* K2ZrSi3O9 (P6_3/m), niobium-on-zirconium substitution (NbZr), optimal growth conditions for forming the defect: ML-r2SCAN with HSE06 band edges (remark: further charges may be stable) defect formation energy E^f for a mid-gap Fermi level -0.3 eV
* MgZnSn2As4 (I-4), manganese-on-tin substitution (MnSn), optimal growth conditions for forming the defect: ML-r2SCAN+rVV10 with HSE06 band edges (remark: further charges may be stable) defect formation energy E^f for a mid-gap Fermi level 1.3 eV
* K8Li8Pb7AlF48 (P312), potassium vacancy (VK), optimal growth conditions for forming the defect: ML-r2SCAN with HSE06 band edges (remark: further charges may be stable) defect formation energy E^f for a mid-gap Fermi level 1.5 eV
* Bi4SnS7 (Pc), tin vacancy (VSn), optimal growth conditions for forming the defect: ML-r2SCAN with HSE06 band edges (remark: further charges may be stable) defect formation energy E^f for a mid-gap Fermi level 0.7 eV
* BiSb3Te6 (R-3m), lithium at an interstitial site (Li_{i}): an ML model of the study of a defect (r2SCAN+rVV10, against HSE06's band edges) (remark: further charges may be stable) formation energy of the defect with the Fermi level at mid-gap, under growth conditions that favour it 0.6 eV
* Cu2CdSnSe2Te2 (C2), niobium at an interstitial site (Nb_{i}): an ML model of the study of a defect (r2SCAN, against HSE06's band edges) (remark: further charges may be stable) formation energy of the defect with the Fermi level at mid-gap, under growth conditions that favour it 3.4 eV
* Bi4As2S3 (P-3m1), hydrogen at an interstitial site (H_{i}): an ML model of the study of a defect (r2SCAN+rVV10, against HSE06's band edges) (remark: further charges may be stable) formation energy of the defect with the Fermi level at mid-gap, under growth conditions that favour it 0.5 eV
* Mg2V2O7 (P21/c), F on O's site, in the growth that favours it most: ML-r2SCAN with HSE06 band edges (remark: further charges may be stable) defect formation energy E^f for a mid-gap Fermi level 0.4 eV
* In3AlO6 (Ia-3), indium self-interstitial (In_{i}), optimal growth conditions for forming the defect: ML-r2SCAN+rVV10 with HSE06 band edges (remark: further charges may be stable) defect formation energy E^f for a mid-gap Fermi level 1.4 eV
* Hf2N2S (P-3m1, #164), Tc at the Hf position, optimal growth conditions for forming the defect: ML-r2SCAN with HSE06 band edges (remark: further charges may be stable) defect formation energy E^f for a mid-gap Fermi level 2.1 eV
* Zn8S7Se (F-43m), rhodium at an interstitial site (Rh_{i}), optimal growth conditions for forming the defect: ML-r2SCAN+rVV10 with HSE06 band edges (remark: further charges may be stable) defect formation energy E^f for a mid-gap Fermi level 3.0 eV
* Ac2MoO6 (I4_1/acd), fluorine-on-oxygen substitution (FO), optimal growth conditions for forming the defect: ML-r2SCAN with HSE06 band edges (remark: further charges may be stable) defect formation energy E^f for a mid-gap Fermi level -0.5 eV
* KBa2YTe4 (Cmmm), tellurium vacancy (VTe): an ML model of the study of a defect (r2SCAN+rVV10, against HSE06's band edges) (remark: further charges may be stable) formation energy of the defect with the Fermi level at mid-gap, under growth conditions that favour it 0.1 eV
* Na2MgZrSe4 (P2/m), selenium-on-zirconium antisite (SeZr), optimal growth conditions for forming the defect: ML-r2SCAN+rVV10 with HSE06 band edges (remark: further charges may be stable) defect formation energy E^f for a mid-gap Fermi level 1.7 eV
* thallous telluride (P1), lithium at an interstitial site (Li_{i}), optimal growth conditions for forming the defect: ML-r2SCAN+rVV10 with HSE06 band edges (remark: further charges may be stable) defect formation energy E^f for a mid-gap Fermi level 0.4 eV
* LaBi3Te6 (P21/m), Zr on La's site, in the growth that favours it most: ML-r2SCAN+rVV10 with HSE06 band edges (remark: further charges may be stable) defect formation energy E^f for a mid-gap Fermi level 0.9 eV
* LiZn2AlTe4 (Pc), antimony-on-tellurium substitution (SbTe): an ML model of the study of a defect (r2SCAN+rVV10, against HSE06's band edges) (remark: further charges may be stable) formation energy of the defect with the Fermi level at mid-gap, under growth conditions that favour it 0.6 eV
* BAlAs2 (R3m), interstitial Al, in the growth that favours it most: ML-r2SCAN+rVV10 with HSE06 band edges (remark: further charges may be stable) defect formation energy E^f for a mid-gap Fermi level 4.5 eV
* Rb3NpSe4 (P2/c), Pb on Rb's site, in the growth that favours it most: ML-r2SCAN+rVV10 with HSE06 band edges (remark: further charges may be stable) defect formation energy E^f for a mid-gap Fermi level 0.1 eV
* PdSiS3 (Pmma), manganese-on-palladium substitution (MnPd), optimal growth conditions for forming the defect: ML-r2SCAN with HSE06 band edges (remark: further charges may be stable) defect formation energy E^f for a mid-gap Fermi level 0.2 eV
* Ba2TiSe4 (P21/m), F on Se's site, in the growth that favours it most: ML-r2SCAN+rVV10 with HSE06 band edges (remark: further charges may be stable) defect formation energy E^f for a mid-gap Fermi level 1.1 eV
* Ba3As14 (P2_1/c), phosphorus-on-arsenic substitution (PAs), optimal growth conditions for forming the defect: ML-r2SCAN+rVV10 with HSE06 band edges (remark: further charges may be stable) defect formation energy E^f for a mid-gap Fermi level 0.0 eV
* TlAsS2 (C2/c), mercury-on-thallium substitution (HgTl), optimal growth conditions for forming the defect: ML-r2SCAN with HSE06 band edges (remark: further charges may be stable) defect formation energy E^f for a mid-gap Fermi level 0.7 eV
* Ag3Cu3P2S8 (P1), Pm on Ag's site, in the growth that favours it most: ML-r2SCAN with HSE06 band edges (remark: further charges may be stable) defect formation energy E^f for a mid-gap Fermi level 2.9 eV
* TlPbAs3S6 (Fdd2), lead-on-thallium antisite (PbTl), optimal growth conditions for forming the defect: ML-r2SCAN with HSE06 band edges (remark: further charges may be stable) defect formation energy E^f for a mid-gap Fermi level 0.4 eV
* Cu2BeSnSe4 (I-4), cobalt-on-tin substitution (CoSn), optimal growth conditions for forming the defect: ML-r2SCAN with HSE06 band edges (remark: further charges may be stable) defect formation energy E^f for a mid-gap Fermi level 0.8 eV
* PZT 20/80 (Cmm2), copper at an interstitial site (Cu_{i}), optimal growth conditions for forming the defect: ML-r2SCAN with HSE06 band edges (remark: further charges may be stable) defect formation energy E^f for a mid-gap Fermi level 1.8 eV
* Na2AgSb (Cmcm), Ho on the Na site: an ML model of the study of a defect (r2SCAN, against HSE06's band edges) (remark: further charges may be stable) formation energy of the defect with the Fermi level at mid-gap, under growth conditions that favour it 1.1 eV
* silicon(IV) sulfide (I-42d), phosphorus-on-silicon substitution (PSi): an ML model of the study of a defect (r2SCAN, against HSE06's band edges) (remark: further charges may be stable) formation energy of the defect with the Fermi level at mid-gap, under growth conditions that favour it 0.7 eV
* MgAl2Te2S2 (R-3m), beryllium-on-aluminum substitution (BeAl): an ML model of the study of a defect (r2SCAN+rVV10, against HSE06's band edges, with one trapped carrier's self-interaction removed) (remark: further charges may be stable) formation energy of the defect with the Fermi level at mid-gap, under growth conditions that favour it 0.5 eV
* Zr8O8TeSe3S4 (P4mm), oxygen self-interstitial (O_{i}): an ML model of the study of a defect (r2SCAN, against HSE06's band edges) (remark: further charges may be stable) formation energy of the defect with the Fermi level at mid-gap, under growth conditions that favour it 2.7 eV
* octalithium plumbate (R-3), magnesium-on-lithium substitution (MgLi), optimal growth conditions for forming the defect: ML-r2SCAN with HSE06 band edges (remark: further charges may be stable) defect formation energy E^f for a mid-gap Fermi level 0.5 eV